Properties predicted by machine learning for known or invented materials (not calculations):

With ML-r2SCAN+rVV10, we obtain for 2L-CaHfBr₆ (remark: this method failed a lab check) a work of separation of 0.204 J/m2.
Calculations on the Au_Pb + Pb_Au antisite pair in Y₂Au₂Pb (P4₂/mnm) (charge: 0) with ML-r2SCAN yield a ΔE for site exchange of a nearby atom pair of 1.23 eV.
With ML-HSE06, we obtain for NbMn₇O₁₂ (R3̄) a predicted energy gap of 0.18 eV.
With ML-r2SCAN+rVV10, we obtain for H₃₁C₂₆ (P3̄c1) an effective hole mass of 3.9 m_0.
Calculations on monolayer WSSe (S side down) on a Sb(0001) electrode with ML-r2SCAN+rVV10 yield an unrelaxed W_sep of 0.25 J/m2.
Calculations on Sr₃LaV₃O₁₀ (P4/mmm) with ML-r2SCAN yield an E_form of -3.13 eV per atom.
With ML-r2SCAN, we obtain for Ba6Sr2Mg4Zn (P-4m2) an E_form of -0.04 eV per atom.
Calculations on K₃CaNp₂Cu₄PtO₁₄ (P2₁) with ML-r2SCAN+U yield an E_form of -1.93 eV per atom.
With ML-r2SCAN with HSE06 band edges, we obtain for a VPt₃/N-terminated diamond(110) stack (remark: this method failed a lab check) a barrier height ΦBn of 2.54 eV.
Calculations on ScPdAl (Pnma) with ML-r2SCAN yield a ħω_p of 3.62 eV.
Calculations on the PtCoO₂(112̄0) (delafossite type)/CuZn(110) interface with ML-r2SCAN+rVV10 (remark: this method failed a lab check) yield a work of separation of 2.31 J/m2.
Calculations on In0.5625Al0.4375As/In0.1875Al0.5625Ga0.25As on GaP0.375Sb0.625(110) with ML-HSE06+SOC (remark: this method failed a lab check) yield a band offset CBM(second layer) − CBM(first layer) of 0.11 eV.
With ML-r2SCAN+rVV10, we obtain for Be₄MnO₅ (P2₁) (remark: without LO-TO splitting) a highest phonon wavenumber at q = 0 (without LO–TO splitting) of 888 cm⁻¹.
Calculations on the In₀.₁₂₅Al₀.₄₃₇₅Ga₀.₄₃₇₅Sb–Al₀.₃₁₂₅Ga₀.₆₈₇₅As₀.₄₃₇₅Sb₀.₅₆₂₅ heterointerface, (001) orientation, at the in-plane lattice constant of GaSb with ML-HSE06+SOC (remark: this method failed a lab check) yield a band offset CBM(second layer) − CBM(first layer) of -0.49 eV.
Calculations on the crystalline Pt₃W/amorphous HfO₂ interface with ML-r2SCAN (remark: a learned potential made the glass) yield a rigid work of separation of 2.41 J/m2.
With ML-r2SCAN+rVV10, we obtain for the Hf-ended HfB₂(0001) (aluminium diboride type)/Pt(111) interface (remark: this method failed a lab check) a work of separation of 6.13 J/m2.
With ML-HSE06, we obtain for Hg4SiS6 (R-3) a predicted energy gap of 1.61 eV.
Calculations on the (0001) surface of NaYCd2Te2Se2 (R-3m) with ML-r2SCAN+rVV10 yield a surface energy of 0.47 J/m2.
With ML-r2SCAN, we obtain for Y₁₃HfZr₂Ni₁₆ (P42₁2) a ħω_p of 3.84 eV.
Calculations on aluminum at the silicon position in Zn₂Si₂SbAs₃ (C2) with an ML model of the study of a defect (r2SCAN, against HSE06's band edges) (remark: further charges may be stable) yield a defect formation energy (DFE) with EF at the center of the band gap, under defect-favoring growth conditions of -0.09 eV.
With ML-r2SCAN, we obtain for a (010) slab of Cs₂BaW₂O₈ (C2/c) a surface energy of 0.26 J/m2.
Calculations on sodalite-type Ca₄Al₆O₁₃(100) grown on tetragonal BiOI(001) with ML-r2SCAN+rVV10 (remark: this method failed a lab check) yield a work of separation of 0.21 J/m2.
Calculations on Ba₆Ga₃Ag₁₉Te₅S₁₅ (Cmc2₁) (absolute temperature 300 K) with ML-r2SCAN+rVV10 yield an isotopically pure lattice thermal conductivity of 0.34 W m-1 K-1.
Calculations on AgHfPS₅ (P1̄) with ML-r2SCAN+rVV10 yield a B0 of 22.9 GPa.
With ML-r2SCAN with HSE06's shift, we obtain for glassy Si₀.₈Ga₀.₂O₀.₄₅N₀.₉₆ (remark: a learned potential made the glass; this method failed a lab check) a predicted band gap energy by the Tauc method of 4.34 eV.
With ML-r2SCAN, we obtain for a (100) slab of Ni₃Sb (Pm3̄n) an electron work function of 4.51 eV.
With ML-r2SCAN+rVV10, we obtain for amorphous Si44Sn30B26 oxide (remark: a learned potential made the glass) a formation energy per atom of -2.42 eV per atom.
Calculations on glassy Si₀.₆₁Y₀.₃₉O₀.₈₇N₀.₆₃ with ML-r2SCAN+rVV10 (remark: a learned potential made the glass) yield a gravimetric density of 3.86 g cm⁻³.
Calculations on C₄H₄N₆O₇ (P1̄) with ML-HSE06 yield a predicted energy gap of 3.35 eV.
Calculations on CaCr2O4 (Fd-3m) (at 300 K) with ML-r2SCAN+U yield an isotopically pure lattice thermal conductivity of 18.1 W m-1 K-1.
Calculations on Ca₅Te₄P₄ (P6₃/m) with ML-r2SCAN+rVV10 yield a me* of 0.63 m_0.
With ML-r2SCAN, we obtain for TiNb₁₄Ir (Cmmm) a ħω_p of 5.70 eV.